Formula; Space group; System; Theory; Remark; Result
monoclinic Ni4B3; -; -; ML-PBEsol; -; room-temperature resistivity 28.5 μΩ·cm
Sc3S; P4/nmm; -; ML-PBEsol; -; modulus of rigidity (G) 46.9 GPa
Mg2HfIr2Ag; P-3m1; (0001) surface; ML-r2SCAN; -; specific surface energy 1.14 J m-2
Fr2LiScF6; Fm-3m; fluorine antisite on the scandium site (F_Sc); ML-HSE06; further charges may be stable; trap level E_t − E_v (0/−1) 2.96 eV